Output of a DFT surrogate for materials that may not exist.

ML-r2SCAN with HSE06 band edges run on BeTe [F4̄3m], Te-site Sb, in the growth that favours it most (remark: further charges may be stable) finished: formation energy with Fermi level in mid gap = 0.40 eV